Estimates, from a fitted model

# ML-estimated band gap [eV]; ML-estimated bulk modulus [gigapascals]; ML-estimated volume per atom [Å³/atom]
NaLi3EuSb2 (sodium lithium europium antimonide), 1.0 28.4 24.4
Cd2SbGaTe5, 1.1 28.6 32.3
Lu0.784Sc0.196Bi0.02V0.05P0.95O4, 5.2 147 11.87
Sb2S0.84Se2.16, 1.3 29.0 26.3
Rb2SnHgSe4 (rubidium tin mercury selenide), 2.1 18.8 30.5
RbInMo2O6, 1.4 125 13.48
LiCeSe2 (lithium cerium selenide) (#166), 2.0 46.2 24.9
Nb2Tl4Te11 (niobium thallium telluride), 0.57 22.4 32.7
K2CdGe2Se6, 2.2 19.5 29.0
Na2Cs2TiO4 (sodium cesium titanium oxide), 4.4 42.5 18.78
TiCdCuS3 (titanium cadmium copper sulfide), 1.0 63 18.60
I0.8Ta0.2, 1.1 16.4 36.6
Pb0.78Sr0.22Se (lead strontium selenide) (#225), 0.68 51 29.2
Zn0.15Mg0.85Se (zinc magnesium selenide), 3.8 57 22.7
Sb1.1Mn0.9O2.28F0.66 (#74), 3.1 63 14.93
Pb0.8Sr0.2F2 (lead strontium fluoride), 5.8 61 16.75